ML estimates for known or invented materials:

Calculations on BaK(SeO3)2 (C2/c, #15) with ML-r2SCAN and HSE06 yield an αel of 17.9 Å³ per formula unit.
Calculations on HfZn3CoWO8 (Cmc2_1, #36) with ML-DFT-HSE06 yield an αel of 21.5 Å³ per formula unit.
With ML-r2SCAN and r2SCAN+rVV10, we obtain for Sc2Po3 (P-31c, #163) an αel of 33.3 Å³ per formula unit.
With ML-DFT-HSE06, we obtain for Tl6BiF12 (P-1) an αel of 39.1 Å³ per formula unit.
With ML-r2SCAN and r2SCAN+rVV10, we obtain for RbAuSe (Cmcm) an αel of 12.2 Å³ per formula unit.
With ML-r2SCAN and HSE06, we obtain for Li2GeSe2 (Immm, #71) an αel of 16.4 Å³ per formula unit.
With ML-DFT-HSE06, we obtain for the rubidium gadolinium selenide RbGdSe2 (R-3m, #166) an αel of 16.6 Å³ per formula unit.
Calculations on LaNd6Bi2PdRhO18 (P-1, #2) with ML-r2SCAN and HSE06 yield an αel of 52.1 Å³ per formula unit.